amorphous 87.4SiO2·9.3Al2O3·3.3TiO2
functional: ML-DFT-HSE06
remark: a learned potential made the glass
predicted band gap including tail states: 5.07 eV

amorphous Si19Te81
functional: ML-r2SCAN+D3
remark: a learned potential made the glass
predicted band gap excluding tail states: 1.11 eV